ZnAl3GeN5 [Cm], (010) surface by ML-DFT-r2SCAN -> IP 5.5 eV
AlAs0.8125P0.1875/AlAs0.1875Sb0.8125 on InP(001) by ML-HSE06 + SOC (remark: this method failed a lab check) -> conduction band offset (AlAs0.1875Sb0.8125 relative to AlAs0.8125P0.1875) 0.4 eV
C2SiB2 [I4/mmm, No. 139] by ML-DFT-r2SCAN -> shear modulus 170 GPa
Zn2NiP2O8 [C2/c, No. 15] by ML-DFT-HSE06 -> predicted band-gap energy 5.3 eV
Y2Sc2Zn15Ir2Rh2 [P3m1, No. 156] by ML-DFT-r2SCAN -> plasma frequency 2.6 eV
CsAuI2Cl [I4/mmm] by ML-r2SCAN+rVV10 -> heat of formation -1.0 eV/atom
C22H26O4(01-1) slab [P-1, No. 2] by ML-r2SCAN+U+rVV10 -> IP 5.3 eV
lithium rhodium phosphide Li2RhP [F-43m, No. 216], (Li_Rh + Rh_Li) defect complex, charge: 0 by ML-DFT-r2SCAN -> formation energy of a close antisite pair 0.4 eV